Estimated by a model fitted to DFT

When ZrN(100) [Fm-3m] on top of VP(10-10) [P6<sub>3</sub>/mmc] is calculated with ML-r2SCAN+rVV10, the work of separation is 2.11 J/m².
We ran ML-r2SCAN+rVV10 on TaSi<sub>2</sub>(10-10) [P6<sub>4</sub>22] on top of HfH<sub>2</sub>(112) [I4/mmm] and found that its work of separation is 3.59 J/m².
When Y(0001) on HfC(110) (rock salt structure) is calculated with ML-r2SCAN+rVV10 (remark: this method has passed no lab check, and failed one on pairs that react), the work of separation is 4.22 J/m².
We ran ML-r2SCAN+rVV10 on FeCo(110) [Pm-3m] on top of Si(111) [Fd-3m] (remark: this method failed a lab check: work of separation) and found that its work of separation is 3.35 J/m².
When NbN(10-10) [P-6m2] on top of BiOF(001) [P4/nmm] is calculated with ML-r2SCAN+rVV10 (remark: this method failed a lab check: work of separation), the work of separation is 0.57 J/m².
We ran ML-r2SCAN+rVV10 on TiSb<sub>2</sub>(110) [I4/mcm] on top of PtSe<sub>2</sub>(0001) [P-3m1] and found that its work of separation is 0.7 J/m².
When Fm-3m LaS(100) on Im-3m Nb(110) is calculated with ML-r2SCAN+rVV10, the work of separation is 1.9 J/m².
We ran ML-r2SCAN+rVV10 on SrRuO<sub>3</sub>(010) [Pnma] on top of SiS<sub>2</sub>(010) [Ibam] (remark: this method failed a lab check: work of separation) and found that its work of separation is 0.83 J/m².
We ran ML-r2SCAN+rVV10 on HfZrO<sub>4</sub>(001) [P2<sub>1</sub>] [ferroelectric hafnia (100)] on top of ZrO<sub>2</sub>(110) [Fm-3m] and found that its work of separation is 1.98 J/m².
We ran ML-r2SCAN+rVV10 on NbSi<sub>2</sub>(10-10) [P6<sub>2</sub>22] on top of Be(10-11) [P6<sub>3</sub>/mmc] and found that its work of separation is 2.71 J/m².
When Ti<sub>3</sub>SiC<sub>2</sub>(0001) [P6<sub>3</sub>/mmc] on top of Y<sub>5</sub>Ge<sub>3</sub>(10-10) [P6<sub>3</sub>/mcm] is calculated with ML-r2SCAN+rVV10, the work of separation is 3.16 J/m².
When Bi<sub>4</sub>Se<sub>3</sub>(0001) [R-3m] on top of CdSe(0001)A [P6<sub>3</sub>mc] is calculated with ML-r2SCAN+rVV10 (remark: this method failed a lab check: work of separation), the work of separation is 0.36 J/m².
We ran ML-r2SCAN+rVV10 on Ti<sub>3</sub>SiC<sub>2</sub>(0001) [P6<sub>3</sub>/mmc] on top of Ti<sub>2</sub>GaN(0001) [P6<sub>3</sub>/mmc] and found that its work of separation is 5.97 J/m².
When PtTe(0001) [R-3m] on top of WN(10-10) [P-6m2] is calculated with ML-r2SCAN+rVV10, the work of separation is 0.64 J/m².
We ran ML-r2SCAN+rVV10 on P-4m2 Si3Ge(110) [diamond structure (100)] on Im-3 IrP3(100) and found that its work of separation is 2.24 J/m².
We ran ML-r2SCAN+rVV10 on a film of Li(110) on Ta-terminated Ta<sub>2</sub>N(10−11) (remark: this method has passed no lab check, and failed one on pairs that react) and found that its work of separation is 2.55 J/m².
We ran ML-r2SCAN+rVV10 on a film of Cd(0001) on rutile-type TiO<sub>2</sub>(110) (remark: this method failed a lab check: a work of adhesion's change between two substrates) and found that its work of separation is 0.82 J/m².
When YPt<sub>2</sub>(110) [Fd-3m] on top of Ru<sub>7</sub>B<sub>3</sub>(11-20) [P6<sub>3</sub>mc] is calculated with ML-r2SCAN+rVV10, the work of separation is 3.88 J/m².
When Nb<sub>5</sub>Ge<sub>3</sub>(101) [I4/mcm] on top of Li(110) [Im-3m] is calculated with ML-r2SCAN+rVV10, the work of separation is 2 J/m².
When RhSi(110) [P2<sub>1</sub>3] on top of Na<sub>3</sub>Sb(0001) [P6<sub>3</sub>/mmc] is calculated with ML-r2SCAN+rVV10 (remark: this method failed a lab check: work of separation), the work of separation is 0.97 J/m².
When NbN(10-12) [P-6m2] on top of ZnSe(100) [F-43m] is calculated with ML-r2SCAN+rVV10 (remark: this method failed a lab check: work of separation), the work of separation is 2.42 J/m².
We ran ML-r2SCAN+rVV10 on Pd(100) [Fm-3m] on top of KDyS<sub>2</sub>(10-14) [R-3m] (remark: this method failed a lab check: work of separation) and found that its work of separation is 1.66 J/m².
We ran ML-r2SCAN+rVV10 on R-3m ScAlCO(01-12) on Fm-3m Tl2PtCl6(110) and found that its work of separation is 1.03 J/m².
We ran ML-r2SCAN+rVV10 on a film of Al(111) on CaO(110) (remark: this method failed a lab check: a work of adhesion's change between two substrates) and found that its work of separation is 1.73 J/m².